Machine-learning estimates for known or invented materials (not simulated directly)

When the (120) surface plane of Cu₂Zn₃Br₈ (P4̄) (from the bulk band edges) is calculated with ML-HSE06, the IP is 6.65 eV.